Learned estimates of DFT results for possibly hypothetical materials.

ML-r2SCAN+rVV10 gives the tetragonal Ga2AsP (100) [zincblende (110)]/hexagonal Sc2O2S (0001) interface (remark: this method failed a lab check) an ideal work of separation (W_sep) of 0.49 J/m^2.

ML-r2SCAN+rVV10 gives P212121 BeO2H2(011) on P-6m2 TaN(10-10) (remark: this method failed a lab check) an ideal work of separation (W_sep) of 0.95 J/m^2.

ML-r2SCAN+rVV10 gives the rhombohedral ZnCO3 (10-14)/rhombohedral CuAlO2 (01-12) interface (remark: this method failed a lab check) an ideal work of separation (W_sep) of 0.84 J/m^2.

ML-r2SCAN+rVV10 predicts that the cubic Fe (110)/trigonal BaMg2P2 (0001) interface (remark: this method failed a lab check) has an ideal work of separation (W_sep) of 1.78 J/m^2.

ML-r2SCAN+rVV10 gives the cubic SrPd2 (100)/trigonal Ta2C (01-11) interface (remark: this method failed a lab check) an ideal work of separation (W_sep) of 2.82 J/m^2.

ML-r2SCAN+rVV10 predicts that the hexagonal YCu5 (0001)/cubic BaO (100) interface (remark: this method failed a lab check) has an ideal work of separation (W_sep) of 1.09 J/m^2.

ML-r2SCAN+rVV10 gives the hexagonal Al5C3N (0001)/tetragonal CaHCl (001) interface (remark: this method failed a lab check) an ideal work of separation (W_sep) of 0.28 J/m^2.

ML-r2SCAN+rVV10 predicts that the orthorhombic KNbO3 (010)/orthorhombic AgCuS (010) interface (remark: this method failed a lab check) has an ideal work of separation (W_sep) of 0.61 J/m^2.

ML-r2SCAN+rVV10 gives the cubic MgSe (100)/hexagonal Na3As (10-10) interface (remark: this method failed a lab check) an ideal work of separation (W_sep) of 0.38 J/m^2.

ML-r2SCAN+rVV10 predicts that the rhombohedral GeSb2Te4 (0001)/orthorhombic MgB7 (010) interface (remark: this method failed a lab check) has an ideal work of separation (W_sep) of 1.39 J/m^2.

ML-r2SCAN+rVV10 gives the cubic Au (111)/cubic InP (110) interface (remark: this method failed a lab check) an ideal work of separation (W_sep) of 1.36 J/m^2.

ML-r2SCAN+rVV10 gives the trigonal SnS2 (0001)/rhombohedral NaNO3 (0001) interface (remark: this method failed a lab check) an ideal work of separation (W_sep) of 0.17 J/m^2.

ML-r2SCAN+rVV10 predicts that P63/mmc Tl(10-10) on P-4m2 AlGaAs2(112) [zincblende (110)], fit 4 (remark: this method failed a lab check) has an ideal work of separation (W_sep) of 0.66 J/m^2.

ML-r2SCAN+rVV10 gives P42/nmc ZrO2(101) on P3121 BiPO4(10-10) (remark: this method failed a lab check) an ideal work of separation (W_sep) of 0.86 J/m^2.

ML-r2SCAN+rVV10 gives P2/c YTaO4(001) on P4/mmm FePt(100) (remark: this method failed a lab check) an ideal work of separation (W_sep) of 1.75 J/m^2.

ML-r2SCAN+rVV10 gives P63mc PbI2(0001) [4H polytype] on P21/c Ca3WO6(001) (remark: this method failed a lab check) an ideal work of separation (W_sep) of 0.34 J/m^2.

ML-r2SCAN+rVV10 predicts that the hexagonal PdTe (10-10)/tetragonal AlGaAs2 (100) [zincblende (110)] interface, fit 3 (remark: this method failed a lab check) has an ideal work of separation (W_sep) of 0.84 J/m^2.

ML-r2SCAN+rVV10 predicts that the cubic CdF2 (111)/rhombohedral BaB2O4 (11-20) interface (remark: this method failed a lab check) has an ideal work of separation (W_sep) of 0.80 J/m^2.

ML-r2SCAN+rVV10 predicts that the tetragonal Zr2Ni (110)/cubic Au (111) interface, fit 2 (remark: this method failed a lab check) has an ideal work of separation (W_sep) of 3.85 J/m^2.

ML-r2SCAN+rVV10 gives the hexagonal Pt2Ge (10-11)/cubic LaSb (100) interface (remark: this method failed a lab check) an ideal work of separation (W_sep) of 1.99 J/m^2.

ML-r2SCAN+rVV10 gives the cubic AlAs (110)/cubic ZnSe (110) interface, fit 2 (remark: this method failed a lab check) an ideal work of separation (W_sep) of 1.55 J/m^2.

ML-r2SCAN+rVV10 gives the cubic Al (111)/hexagonal WC (11-20) interface (remark: this method failed a lab check) an ideal work of separation (W_sep) of 3.82 J/m^2.

ML-r2SCAN+rVV10 predicts that R-3m Ba2PCl(10-14) on P-3m1 SnS2(0001) (remark: this method failed a lab check) has an ideal work of separation (W_sep) of 0.58 J/m^2.

ML-r2SCAN+rVV10 predicts that the cubic CaS (100)/tetragonal Cu2ZnSnS4 (100) interface (remark: this method failed a lab check) has an ideal work of separation (W_sep) of 0.31 J/m^2.